Rough figures, taken from calculations and perturbed at random

Calculations on interstitial Sn atoms carrying total charge +2 in rock-salt MgO with approximate r2SCAN yield a diffusion barrier (in all three dimensions) of 1.14 eV.
Calculations on a Re atom occupying a W site paired with a V_Se vacancy in 2H-WSe2 (space group P63/mmc) with approximate HSE06 (remark: the donor level of Re_W is probably too deep) yield a binding energy with pair and constituents neutral of 0.35 eV.
Calculations on P on Ge's site next to Sb on Si's site in zinc-blende SiGe (space group F-43m) (an ordered alloy) with approximate HSE06 (remark: P_Ge–Sb_Si(+2) can rearrange into a lower defect) yield a transition level below conduction band (+2/+1) of 0.63 eV.
Calculations on a nearest-neighbor pair of Se substituting for S and N on the S site in molybdenite (MoS2) (space group P63/mmc) with approximate HSE06 (remark: N_S–Se_S(-1) has its parts in two layers) yield a transition level above valence band (0/-1) of 0.15 eV.
Calculations on Al on Hf's site next to La on Hf's site in HfO2 (space group Pca21) with approximate HSE06 (remark: the host may rearrange around Al_Hf–La_Hf(0)) yield a binding energy for all-neutral constituents of 1.65 eV.
Calculations on a missing Zn atom in wurtzite ZnO with approximate HSE06 yield a -1/-2 charge-state transition energy above the VBM of 1.53 eV.
With approximate r2SCAN, we obtain for Pt_Ti with a neighbouring V_Ti in TiSi2 (C54) a migration enthalpy (along [0 1 1]) of 4.89 eV.
With approximate HSE06, we obtain for B on the Ga sublattice with Si at a site normally held by As as its nearest neighbour in zinc-blende GaAs (space group F-43m) (remark: B_Ga–Si_As(-1) can rearrange into a lower defect) a binding energy (positive if they attract) (between neutral defects) of 0.34 eV.
Calculations on the Li interstitial in the first coordination shell of substitutional Ga on the Si site in α-quartz SiO2 with approximate HSE06 (remark: Ga_Si–Li_i can rearrange into a lower defect) yield a charge-conserving binding energy for Ga_Si(0) + Li_i(+1) → Ga_Si–Li_i(+1) of 0.21 eV.
With approximate r2SCAN, we obtain for Zn_Ta with a neighbouring V_Ta in TaC (space group Fm-3m) (rock-salt) (remark: The lowest form has the vacancy as far from the guest as the definition allows, so they may repel, and be kept together only by the definition) a long-range migration barrier (in all three dimensions) of 4.16 eV.
Calculations on a complex of the Be-on-Si substitution and the Al_Si substitutional defect at nearest-neighbour separation in 4H-SiC with approximate HSE06 yield a transition level below conduction band (-1/-2) of 2.29 eV.
Calculations on the C_i defect and Bi substituting for Si side by side in silicon with approximate HSE06 (remark: the host may rearrange around Bi_Si–C_i(0)) yield a binding energy (positive if they attract) (between neutral defects) of 0.89 eV.